Surrogate-model predictions

Within ML-predicted r²SCAN+rVV10, cubic Al (100) on a cubic NbIr3 (100) substrate is found to have a work of separation of 6.41 J/m².
Within ML-predicted r²SCAN+rVV10, hexagonal NiAs (10-11) on a cubic RuS2 (100) substrate (remark: this method failed a lab check: work of separation) is found to have a work of separation of 1.52 J/m².